# Values estimated by a neural network for materials that may not exist

compound  space group  method  distance to the next valence band [eV]
AtF4Li5  C2/m  ML-r²SCAN+rVV10  0.57